Rough figures, taken from calculations and perturbed at random.

The approximate r²SCAN data give the E(Si site, 1st atomic layer of Si) − E(main interface site) for an interfacial Se_Ge or Se_Si defect in the Si0.75Ge0.25/Si(110) heterostructure (incorporated dose: 1.19x10^14 at/cm2) (remark: the alloy is an ordered stand-in) as 0.03 eV.
Note on a substitutional P impurity next to an interstitial O atom in diamond-cubic Ge: complex binding energy for neutral pair from neutral constituents (positive if bound) with approximate HSE is about 1.1 eV.
At the approximate HSE level, the Em along [0 0 1] for As diffusing interstitially in zircon-type ZrSiO4 (1- charge state) is 0.4 eV.
For Rh-vacancy-assisted migration of Rh-site Ta in fcc Rh, the energy of vacancy formation at the approximate r²SCAN level of theory is about 1.33 eV.
When C on the O site next to In on the Ga site in beta-Ga2O3 (C2/m) is treated with approximate r²SCAN, the E(d = 3.64 Å) − E(nearest pair) for q = -2 (lowest found) is 0.26 eV.
For the complex binding energy for neutral pair from neutral constituents (positive if bound) for As on the Ga site next to Be on the Ga site in zinc-blende GaAs (F-43m), the approximate HSE value is about 1.40 eV.
Approximate HSE | Na_i at the Si0.5Ge0.5/Ge(001) heterointerface (incorporated dose: 1.55x10^14 at/cm2) (remark: the alloy is an ordered stand-in) | partition energy in Si0.5Ge0.5 relative to Ge | -0.11 eV
Within the approximate r2SCAN (VASP, relaxed) approximation, the dopant segregation energy referenced to the bulk for sample 23 of silicon contacted by amorphous Ti0.50Si0.50 with the Si atom at site 2 of plane 1 (adjacent to 3 Ti and 3 Si) replaced by Sn takes the value 0.0 eV.
For the barrier height ΦBn for trigonal BaZnO2(10-10) with a bct In(101) overlayer (remark: this method failed a lab check: a barrier's change between two metals on one substrate), the approximate r2SCAN+rVV10 with HSE06 band edges value is about 0.81 eV.
Applied to B on the Mg site next to an O vacancy in rock-salt MgO (remark: B_Mg–v_O can rearrange into a lower defect), approximate HSE gives the (3+/2+) defect level below the bottom of the conduction band as 3.41 eV.
Applied to the Sb-on-N substitutional defect at the interface of Al0.25Ga0.75N on (0001)-oriented GaN (incorporated dose: 2.85x10^14 at/cm2), approximate r²SCAN gives the segregation energy E_seg from the GaN interior as about 0.0 eV.
